Rough figures, taken from calculations and perturbed at random

baddeleyite-type HfO2, complex of substitutional fluorine on the oxygen sublattice and a Zr_Hf substitution
functional: approximate HSE06
binding energy (Fermi level at mid-gap): -0.03 eV